Sn3Ir on a-Al2O3, with 2 O/nm² at the interface was studied in ML-r2SCAN meta-GGA (remark: a learned potential made the glass; this method failed a lab check), where its effective work function equals 4.6 eV.
crystalline Mo3AlN4 on a-HfO2 was studied in ML-r2SCAN meta-GGA (remark: a learned potential made the glass; this method failed a lab check), where its effective work function equals 3.8 eV.
Within ML-r2SCAN meta-GGA, largely disordered Mg3Nb on a-Al2O3 (remark: a learned potential made the glass; this method failed a lab check) is found to have an effective work function of 3.4 eV.
Within ML-r2SCAN meta-GGA, HfMn on amorphous HfO2 with 4.5 O/nm² between them (remark: a learned potential made the glass; this method failed a lab check) is found to have an effective work function of 3.6 eV.